Surrogate-model predictions

Au(111)/CaZn2P2(0001) interface by ML-estimated r²SCAN+rVV10 (remark: this method failed a lab check: work of separation) => work of separation 1.28 J/m²
R-3m Ti8C5(01-12) on P-6m2 TaN(10-10) by ML-estimated r²SCAN+rVV10 => work of separation 2.37 J/m²
ScAl3(100)/Cs2HgO2(001) interface by ML-estimated r²SCAN+rVV10 (remark: this method failed a lab check: work of separation) => work of separation 0.48 J/m²
ZrSi2(010)/ZnSiAs2(100) interface by ML-estimated r²SCAN+rVV10 (remark: this method failed a lab check: work of separation) => work of separation 1.86 J/m²